Values estimated by a neural network

## crystalline Zr3HfN4/amorphous Al2O3 gate stack
ML-r²SCAN results
remark: a learned potential made the glass; this method failed a lab check
EWF: 4.02 eV

## K6PtGa4S10 (potassium platinum gallium sulfide) (space group P21), (0 0 1) surface
ML-r²SCAN results
γ_surf: 0.26 J/m²